Q: What does ML-r²SCAN give for monoclinic BCoGe in C2/m?
A: The volume is 11 Å³ per atom.

Q: What does ML-r²SCAN give for hexagonal MgZn4Zr in P6/mmm?
A: The formation energy with spin-orbit coupling is -0.3 eV/atom.

Q: What does ML-r²SCAN give for NaCuF4 in I4/mcm?
A: The Poisson ratio is 0.28.

Q: What does ML-r²SCAN give for Ba2SrAlGe2 in P4/mmm?
A: The interband ε2 (2 eV) is 14.